Estimates, from a fitted model

For each compound: ML-estimated band gap E_g [eV]; ML-estimated enthalpy of formation ΔH_f [eV/atom]
As1 Mn2 O7 P1 (Cm): 4.3 -2.14
CuSb2SeO7: 2.1 -1.22
C1 Mg2 S10 Te3: 2.2 -0.37
Ca<sub>0.94</sub>Sr<sub>0.06</sub>Ge<sub>4</sub>O<sub>9</sub>: 5.0 -2.21
Cu2 In2 S6 Si1 (Cc): 2.0 -0.68
Ag<sub>2</sub>In<sub>1.8</sub>Ga<sub>0.2</sub>Se<sub>3</sub>S: 1.5 -0.48
Cs<sub>0.5</sub>Rb<sub>1.5</sub>AgBr<sub>3</sub> (Pnma): 3.6 -1.52
Ba1 Br1 O2 Y1: 5.1 -3.37
Ga2 Li2 S6 Sn1: 3.1 -1.00
CsAgZrS3: 1.8 -1.39
Cs2Si3(AlS5)2: 4.0 -1.26
In12Si11C2: 0.73 0.11
BaNi<sub>0.1</sub>Se<sub>3</sub>Fe<sub>1.69</sub>: 0.24 -1.08
Cr2 Hg2 S7: 1.2 -0.52
Cs1 Sc1 Se2: 2.4 -1.84
Li<sub>8</sub>N<sub>2</sub>S<sub>0.99</sub>Te<sub>0.01</sub>: 2.8 -0.74
CuIn<sub>0.62</sub>Al<sub>0.38</sub>Se<sub>2</sub>: 1.5 -0.62
VN<sub>2.6</sub>K<sub>0.4</sub>Sc: 1.2 -1.38
RuSe1.8Te0.2: 0.77 -0.55
RbTaP2S6: 2.1 -0.79
Cu1 La2 O6 V1: 1.0 -2.92
B1 Ba1 Li1 Te3: 1.8 -0.90
Ga2 In1 Se4: 2.2 -0.73
Gd<sub>4</sub>TiSe<sub>0.8</sub>Te<sub>3.2</sub>O<sub>4</sub>: 0.21 -2.68
Cu1 Ho2 K1 Te4 (Cmcm): 1.2 -1.31
Cr2SiS4: 1.7 -0.85
Nb2AgAsS10: 1.7 -0.55
K2CdH4 (Pnma): 4.2 -0.21
MoS0.15O1.85: 1.3 -1.97
Ga2 Li2 S6 Si1: 4.1 -1.13
Rb2.9Cs0.1Sb: 1.1 -0.47
Cs1 Ga1 S6 Sn2 (R-3m): 2.7 -0.85